Machine-learning estimates, not calculations

surrogate hybrid DFT (HSE06) gives migration of the Co interstitial in 4H-SiC (net charge 0) a migration barrier of 1.56 eV.
ML-hybrid DFT (HSE06) gives a substitutional As impurity at the Hf site complexed with a substitutional B impurity at the Hf site (As_Hf–B_Hf) in polar orthorhombic HfO2 (Pca2_1) a binding energy (positive if they attract) (As_Hf(+1) + B_Hf(+2) → As_Hf–B_Hf(+3)) of 0.63 eV.
surrogate hybrid DFT (HSE06) predicts that a substitutional B impurity at the Al site complexed with a missing Al atom (B_Al–V_Al) in θ-Al2O3 (C2/m) has a binding energy (positive if they attract) (B_Al(0) + v_Al(-2) → B_Al–v_Al(-2)) of 0.37 eV.